Machine-learning estimates.

ML-r²SCAN predicts that non-crystalline B₄₈Zr₃₈Mn₁₄ (remark: a learned potential made the glass) has a formation energy of -0.36 eV/atom.

ML-r²SCAN gives a-Zr₇₉P₁₂Si₉ (remark: a learned potential made the glass) a formation energy of -0.48 eV/atom.

ML-r²SCAN gives a-Ta₆₄Si₂₁Nb₁₅ (remark: a learned potential made the glass) a formation energy of -0.16 eV/atom.

ML-r2SCAN+rVV10 predicts that non-crystalline B₂O₃-HfO₂-SiO₂ (molar ratio 37:41.1:21.9) (remark: a learned potential made the glass) has a formation energy of -2.97 eV/atom.

ML-r2SCAN+rVV10 predicts that amorphous Sc33Sr31Hf21Co15 oxynitride with 59% N (remark: a learned potential made the glass) has a formation energy of -2.20 eV/atom.

ML-r2SCAN+rVV10 gives non-crystalline In₀.₇₇Ga₀.₂₃O₁.₅ (remark: a learned potential made the glass) a formation energy of -1.83 eV/atom.

ML-r²SCAN gives a-Hf₈₆Ba₁₀Nb₄ (remark: a learned potential made the glass) a formation energy of 0.22 eV/atom.

ML-r2SCAN+rVV10 gives non-crystalline Se₈₄Sb₁₆ (remark: a learned potential made the glass) a formation energy of 0.01 eV/atom.